# Neural-network predictions for materials that may not exist (not calculations)

| crystal | functional | remark | W_sep [J/m^2] |
|---|---|---|---|
| NiAl(110) (Pm3̄m)/CoAsS(100) (Pca2₁) interface, lattice match 4 | ML-r2SCAN+rVV10 | this method failed a lab check | 1.85 |
| Rb₃AuO(110) (Pm3̄m)/CuBSe₂(110) (I4̄2d) interface | ML-r2SCAN+rVV10 | this method failed a lab check | 0.35 |
| CuAu₃(100) (Pm3̄m)/SrF₂(111) (Fm3̄m) interface | ML-r2SCAN+rVV10 | this method failed a lab check | 0.56 |
| CuInS₂(110) (I4̄2d)/ZnSe(110) (F4̄3m) interface | ML-r2SCAN+rVV10 | this method failed a lab check | 1.19 |
| Li₂Se(110) (Fm3̄m)/GaSb(110) (F4̄3m) interface | ML-r2SCAN+rVV10 | this method failed a lab check | 0.83 |
| Pnma YScO3(100) on Fd-3m La2Zr2O7(110) | ML-r2SCAN+rVV10 | this method failed a lab check | 1.16 |
| P6322 Ni3N(0001) on Fm-3m TiC(100) | ML-r2SCAN+rVV10 | this method failed a lab check | 3.75 |
| Bi₂GeO₅(100) (Cmc2₁)/WP₂(111) (Cmc2₁) interface, lattice match 2 | ML-r2SCAN+rVV10 | this method failed a lab check | 1.73 |
| KCl(100) (Fm3̄m)/BaSnO₃(110) (Pm3̄m) interface, lattice match 4 | ML-r2SCAN+rVV10 | this method failed a lab check | 0.47 |
| SnO(001) (P4/nmm)/MgHf₂O₅(001) (Cmcm) interface | ML-r2SCAN+rVV10 | this method failed a lab check | 0.43 |
| Al(110) (Fm3̄m)/B(011̄2) (R3̄m) interface | ML-r2SCAN+rVV10 | this method failed a lab check | 2.75 |
| Nb₃B₄(001) (Immm)/Au(111) (Fm3̄m) interface, lattice match 2 | ML-r2SCAN+rVV10 | this method failed a lab check | 3.54 |
| Ba₃As₂O₈(0001) (R3̄m)/Sr(0001) (P6₃/mmc) interface | ML-r2SCAN+rVV10 | this method failed a lab check | 0.75 |
| LiGa(110) (Fd3̄m)/AlInP₂(112) (P4̄m2) [zincblende (110)] interface, lattice match 2 | ML-r2SCAN+rVV10 | this method failed a lab check | 1.54 |
| InGaSb₂(112) (P4̄m2) [zincblende (110)]/GaAs(110) (F4̄3m) interface | ML-r2SCAN+rVV10 | this method failed a lab check | 0.80 |
| Na(110) (Im3̄m)/ThIr₅(112̄1) (P6/mmm) interface | ML-r2SCAN+rVV10 | this method failed a lab check | 1.79 |
| SrPd₂(100) (Fd3̄m)/ZnO(0001)A (P6₃mc) interface | ML-r2SCAN+rVV10 | this method failed a lab check | 2.44 |
| LiBr(100) (Fm3̄m)/AcH₂(111) (Fm3̄m) interface | ML-r2SCAN+rVV10 | this method failed a lab check | 0.62 |
| Al₆Ge₅(101̄1) (R3̄c)/NaPb(101̄1) (R3̄m) interface | ML-r2SCAN+rVV10 | this method failed a lab check | 1.19 |
| HfSiO₄(100) (I4₁/amd)/RbCl(100) (Fm3̄m) interface | ML-r2SCAN+rVV10 | this method failed a lab check | 0.50 |
| YSi(111) (Cmcm)/Na₂Te(111) (Fm3̄m) interface | ML-r2SCAN+rVV10 | this method failed a lab check | 0.50 |
| Pm-3m AuZn(100) on Pnma GeS(001) | ML-r2SCAN+rVV10 | this method failed a lab check | 1.03 |
| C2/c Pd5B2(100) on Pnma Co2Si(100) | ML-r2SCAN+rVV10 | this method failed a lab check | 4.25 |
| Bi(011̄5) (R3̄m)/MoTe₂(0001) (P6₃/mmc) interface | ML-r2SCAN+rVV10 | this method failed a lab check | 0.32 |
| Ccce AuSn4(010) on Fddd RuGa2(010) | ML-r2SCAN+rVV10 | this method failed a lab check | 1.85 |
| BeSe(110) (F4̄3m)/Ni₃C(011̄2) (R3̄c) interface | ML-r2SCAN+rVV10 | this method failed a lab check | 1.82 |
| PtCoO₂(0001) (R3̄m)/Bi₃Se₄(0001) (R3̄m) interface | ML-r2SCAN+rVV10 | this method failed a lab check | 3.28 |
| BaO(100) (Fm3̄m)/Cu₂WS₄(001) (I4̄2m) interface | ML-r2SCAN+rVV10 | this method failed a lab check | 0.37 |
| Cmc21 Al4CO4(010) on Fm-3m NaBr(100) | ML-r2SCAN+rVV10 | this method failed a lab check | 0.47 |
| TiN(100) (Fm3̄m)/LuS(100) (Fm3̄m) interface | ML-r2SCAN+rVV10 | this method failed a lab check | 1.10 |
| Ba₃P₂O₈(0001) (R3̄m)/ZnSe(110) (F4̄3m) interface | ML-r2SCAN+rVV10 | this method failed a lab check | 0.22 |
| ScPt(110) (Pm3̄m)/MgF₂(101) (P4₂/mnm) interface | ML-r2SCAN+rVV10 | this method failed a lab check | 0.95 |